| crystal | symmetry | theory | states at Fermi level with spin-orbit coupling [per eV per atom] |
|---|---|---|---|
| monoclinic Pt-Ga-Cd compound Pt₄GaCd₃ | Pm | ML-r2SCAN meta-GGA | 0.268 |